# Approximate values from a learned model for possibly hypothetical materials (not simulated directly)

With an ML model of a dielectric-dependent hybrid + SOC, we obtain for β-Al1.25Ga0.75O3/β-Al0.5In0.5GaO3 on β-In0.25Ga1.75O3(−201) (remark: this method failed a lab check) a conduction-band offset (β-Al0.5In0.5GaO3 minus β-Al1.25Ga0.75O3) of -0.80 eV.
Calculations on Fe(110) on top of LiF(110) (rock salt type) with ML-r²SCAN+rVV10 with HSE06 band edges yield an n-type Schottky barrier height of 5.52 eV.
With ML-r²SCAN and r²SCAN+rVV10, we obtain for CaAsS3 [C2/m, monoclinic] an optical dielectric constant of 5.14.
Calculations on KLiTe [I-43m, cubic] with ML-HSE yield an optical dielectric constant of 4.10.
With ML-r²SCAN+D3, we obtain for a-SiAsSe (atomic ratio Si:As:Se = 26:14:60) (remark: a learned potential made the glass) an estimated electronic band gap ignoring tail states of 2.19 eV.
Calculations on a (01-18)-oriented Ca3TiN4 surface [R-3m, rhombohedral] with an ML model of the study of adsorption in HSE06+D4 (starting from r²SCAN's structures) yield an adsorption energy ΔE_H calculated with HSE06+D4 of -1.81 eV.
Calculations on Cu5Cr3 [P4/mmm] with ML-r²SCAN yield an incompressibility of 134 GPa.
Calculations on a neutral vacancy on the iridium sublattice (V_Ir) in Ca2IrPt3Al4 [P-4m2, tetragonal] (Ir-rich) with ML-r²SCAN yield a formation enthalpy of 2.06 eV.
Calculations on a-Ta19.1Al8.4Y4.9O67.6 with ML-r²SCAN+rVV10 (remark: a learned potential made the glass) yield a mass per unit volume of 6.59 g cm⁻³.
Calculations on FeZnGaO4 [P4322, tetragonal] with an ML model of an optimally tuned hybrid with spin-orbit coupling yield an estimated E_gap of 3.90 eV.
With ML-r²SCAN+rVV10, we obtain for the YPtSb(100)/cubic GaN(110) interface (remark: this method failed a lab check) a separation work of 1.59 J m⁻².
With ML-r²SCAN+rVV10, we obtain for the Zr3Te(100)/Ba2ZnN2(001) interface (remark: this method failed a lab check) a separation work of 1.99 J m⁻².
Calculations on ZnCd2Te3 [P63mc, hexagonal] with ML-r²SCAN yield a G of 16.6 GPa.
Calculations on LuCuS2 [P3m1, trigonal] with ML-rev-vdW-DF2 yield an estimated E_gap of 1.33 eV.
With ML-r²SCAN, we obtain for Mg2IrSn [F-43m, cubic] a G of 38.9 GPa.
With ML-r²SCAN+rVV10, we obtain for Rh(001) on top of NbN(110) (rock salt type) (remark: this method failed a lab check) an ideal work of separation (W_sep) of 4.37 J m⁻².
Calculations on a FeB4/CdSe(10-10) Schottky junction with ML-r²SCAN with HSE06 band edges (remark: this method failed a lab check) yield an n-type Schottky barrier height of -0.16 eV.
With ML-r²SCAN, we obtain for a-Hf27.8Mg8.3O63.9 (remark: a learned potential made the glass) a dielectric constant κ (static) of 17.9.
With ML-r²SCAN, we obtain for Ni2As2O7 [C2/c, monoclinic] a static dielectric constant ε0 of 8.7.
Calculations on YReFe2B2 [R-3m, rhombohedral] with ML-r²SCAN yield an unscreened plasma frequency of 2.45 eV.
Calculations on PdTiS2 [Pca21, orthorhombic] with ML-HSE yield an estimated E_gap of 0.54 eV.
With ML-r²SCAN, we obtain for the (001) surface of MnCu3 [I4/mmm] an E_surf of 1.76 J m⁻².
With ML-r²SCAN+rVV10, we obtain for dilute palladium on a lattice site (Pd_C) in C [P63/mmc, hexagonal] an E_sol relative to the pure solute element of 4.26 eV.
With ML-r²SCAN+D3, we obtain for a-GeAsSe (atomic ratio Ge:As:Se = 38:8:54) (remark: a learned potential made the glass) an estimated electronic band gap ignoring tail states of 1.54 eV.
Calculations on Ti(0001) on top of WSi-terminated W5Si3(110) (W5Si3 type) with ML-r²SCAN+rVV10 (remark: this method failed a lab check) yield an ideal work of separation (W_sep) of 4.97 J m⁻².
With ML-r²SCAN+rVV10, we obtain for monolayer ZrS3 in contact with Ir(111) an unrelaxed work of adhesion of 2.01 J m⁻².
Calculations on a-GeTeS (atomic ratio Ge:Te:S = 25:56:19) with ML-r²SCAN+rVV10 (remark: a learned potential made the glass) yield an E_form of -0.03 eV/atom.
With ML-r²SCAN, we obtain for a (100)-oriented CaZnO2 surface [Pna21, orthorhombic] an ionisation energy of 4.44 eV.
With ML-r²SCAN+rVV10, we obtain for monolayer InSe in contact with Re(10-10) an unrelaxed work of adhesion of 4.04 J m⁻².
Calculations on a (231)-oriented ScGdO3 surface [I4/m, tetragonal] with ML-r²SCAN yield an E_surf of 1.15 J m⁻².
Calculations on a (010)-oriented ZnV2O6 surface [C2/m, monoclinic] (from the bulk band edges) with ML-r²SCAN yield an ionisation energy of 7.76 eV.
Calculations on C18H17N3O2 [P-1, triclinic] with ML-r²SCAN+rVV10 yield a hole mass of 9.9 m₀.